Surrogate-model predictions for materials that may not exist.

Bi4Te3S3 in R3m | ML-r2SCAN+D4 | compression modulus 30 GPa
Mn<sub>6</sub>Se<sub>8</sub>Te<sub>4</sub>Ti<sub>3</sub> in P-1 | ML-r2SCAN meta-GGA | compression modulus 46 GPa
BePdZr in Cmcm | ML-r2SCAN meta-GGA | compression modulus 146 GPa
RbNaHo2O4 in P-1 | ML-r2SCAN meta-GGA | compression modulus 90 GPa